Machine-learning estimates, not calculations

P63/mcm Zr5Ge3(10-10) on I-42m Cu2CdGeSe4(001) was studied in estimated r2SCAN+rVV10 (remark: this method failed a lab check: work of separation), where its ideal work of separation equals 2.5 J/m^2.
Within estimated r2SCAN+rVV10, copper zinc germanium selenide (001) on a neodymium scandate (101) substrate is found to have an ideal work of separation of 1.1 J/m^2.
Within estimated r2SCAN+rVV10, aluminum(110) on a CaNb2O4(100) substrate (remark: this method failed a lab check: work of separation) is found to have an ideal work of separation of 1.4 J/m^2.
scandium monogermanide (001) on an indium niobate (010) substrate was studied in estimated r2SCAN+rVV10 (remark: this method failed a lab check: work of separation), where its ideal work of separation equals 2.2 J/m^2.
cubic carbon(111) on a Ca3VN3(010) substrate was studied in estimated r2SCAN+rVV10, where its ideal work of separation equals 0.7 J/m^2.
Within estimated r2SCAN+rVV10, P63/mmc Ta2AlC(0001) on R-3c LaAlO3(10-14) (remark: this method failed a lab check: work of separation) is found to have an ideal work of separation of 2 J/m^2.
Within estimated r2SCAN+rVV10, C2/c ZrMo2O8(20-1) on I-42d CuPN2(110) is found to have an ideal work of separation of 1.1 J/m^2.
I4/mmm HfH2(112) on Pnma SrSnO3(001) was studied in estimated r2SCAN+rVV10 (remark: this method failed a lab check: work of separation), where its ideal work of separation equals 3.3 J/m^2.
lutetium(10-11) on a scandium oxysulfide (0001) substrate was studied in estimated r2SCAN+rVV10 (remark: this method failed a lab check: work of separation), where its ideal work of separation equals 2.2 J/m^2.
Within estimated r2SCAN+rVV10, YIr2(110) on a barium peroxide (001) substrate (remark: this method failed a lab check: work of separation) is found to have an ideal work of separation of 3.3 J/m^2.
Within estimated r2SCAN+rVV10, MgAu(110) on a ThRh3(100) substrate is found to have an ideal work of separation of 3 J/m^2.
I41md TaAs(101) on Pnma BiCuS2(001) was studied in estimated r2SCAN+rVV10 (remark: this method failed a lab check: work of separation), where its ideal work of separation equals 1.4 J/m^2.